Formula	Symmetry	System	Theory	Remark	Result
ZrN on a Si(001) substrate, with interfacial Mo	-	-	ML-r2SCAN	-	interface energy 1.44 J/m²
amorphous Ga0.6Zr0.4O1.24N0.31 on InGaAs2	-	-	ML-r2SCAN with hybrid band edges	a learned potential made the glass; this method failed a lab check	electron barrier 1.73 eV
PtSi(101)/LaYO3(100) interface	-	-	ML-r2SCAN+rVV10	this method failed a lab check	work of separation 1.60 J/m²
GeIr2O7	Pnma, no. 62	pair of Ge_Ir and Ir_Ge antisite defects, charge: 0	ML-r2SCAN	-	energy to exchange two nearby atoms 0.44 eV
K9Rb9Sb2S6	Pm-3m, no. 221	neutral rubidium monovacancy (VRb), Rb-rich regime	ML-r2SCAN+rVV10	-	formation energy 1.04 eV
La8In2Sn	C2/m, no. 12	-	ML-r2SCAN	-	plasma frequency 2.16 eV
solid solution of silicon in nickel at a temperature of 400 K	-	-	ML-r2SCAN	-	free energy of segregation to grain boundaries -0.43 eV
InAlSiO5	Pnma, no. 62	(010)-oriented surface	ML-r2SCAN	-	ionization potential 7.97 eV
Ta2AsO6	C2/m, no. 12	-	ML-HSE06	-	electronic permittivity 5.16
Cs2AcPuO6	Fm-3m, no. 225	pair of Pu_Cs and Cs_Pu antisite defects, charge: 0	ML-r2SCAN+U	-	energy to exchange two nearby atoms 4.58 eV
glassy Al0.63La0.37OxNy (N/(N+O) = 0.17)	-	-	ML-r2SCAN+rVV10	a learned potential made the glass	formation energy -3.07 eV/atom
TiGaNiRuO7	P21/c, no. 14	(011)-oriented surface	ML-r2SCAN+U	-	surface energy 1.30 J/m²
C2Al2Hf3Ti2O16	C2/m, no. 12	-	ML-PBEsol	-	predicted band gap 1.97 eV
In0.8125Ga0.1875P0.625Sb0.375/In0.25Ga0.75As0.8125Sb0.1875 on GaAs0.125Sb0.875(001)	-	-	ML-HSE06 + SOC	this method failed a lab check	hole barrier from the first layer into the second -0.14 eV
Hf2ScIr3Zn3	Cmcm, no. 63	(010)-oriented surface	ML-r2SCAN	-	work function 3.93 eV
double-layer Nb2Te	-	-	ML-r2SCAN+rVV10	this method failed a lab check	work of separation 0.520 J/m²
AgMg(110) on C-ended WC(0001) (tungsten carbide structure)	-	-	ML-r2SCAN+rVV10	this method failed a lab check	work of separation 3.77 J/m²
Y3Cr4Sn2Si2	P4/nmm, no. 129	-	ML-r2SCAN	-	plasma frequency 1.83 eV
SrWO4	I41/a, no. 88	hydrogen interstitial (H(i)), in the growth regime where the defect forms most readily	ML-r2SCAN with HSE06 band edges	further charges may be stable	formation energy with Fermi level in mid gap 1.16 eV
LiPd(10-10)/PtP2(100) interface	-	-	ML-r2SCAN+rVV10	this method failed a lab check	work of separation 2.88 J/m²
S2Zn3Ag	Cm, no. 8	-	ML-r2SCAN	-	shear modulus 22.1 GPa
AsInS3	Ama2	-	ML-r2SCAN+rVV10	-	mean electron effective mass 0.53 electron masses
SrGa2TiO6	C2/c, no. 15	absolute temperature 300 K	ML-r2SCAN	-	isotopically pure lattice thermal conductivity 3.4 W/(m K)
Pnma Sr2Si(100) on F-43m ScPtSb(110)	-	-	ML-r2SCAN+rVV10	this method failed a lab check	work of separation 1.41 J/m²
Ir	Fm-3m, no. 225	dilute Se dopant	ML-r2SCAN	-	heat of solution from its element 2.83 eV
PbTiO4	I41/a, no. 88	-	ML-HSE06	-	electronic permittivity 5.83
a-HfO2 covered by La3Nb	-	-	ML-r2SCAN	a learned potential made the glass; this method failed a lab check	effective work function 3.29 eV
Al0.375Ga0.625As0.875Sb0.125/In0.125Al0.1875Ga0.6875As heterojunction, pseudomorphic on GaAs(001)	-	-	ML-HSE06 + SOC	this method failed a lab check	electron barrier from the first layer into the second -0.27 eV
glassy La0.71Ti0.29O1.645	-	-	ML-r2SCAN	a learned potential made the glass	static dielectric constant 24.6
Rb3Th4In15S34	P63/mcm	at 300 K	ML-r2SCAN	-	isotopically pure lattice thermal conductivity 0.83 W/(m K)
amorphous Ge14In19As5Se62	-	-	ML-r2SCAN+rVV10	a learned potential made the glass	formation energy -0.35 eV/atom
a-SiO2 covered by Lu3Os	-	-	ML-r2SCAN	a learned potential made the glass	unrelaxed work of separation 2.72 J/m²